ML estimates for real and hypothetical materials (not first-principles results):

Sr$_{5}$Gd$_{2}$C$_{4}$ (Cmce, #64) was studied in ML-DFT-r2SCAN, where its spin polarization P at the Fermi energy equals 10 %.